Surrogate-model predictions

## orthorhombic YGe (010) on top of rhombohedral RbDyS₂ (11-20)
surrogate r2SCAN+rVV10 results
remark: this method failed a lab check: work of separation
interface separation energy: 1.15 J m⁻²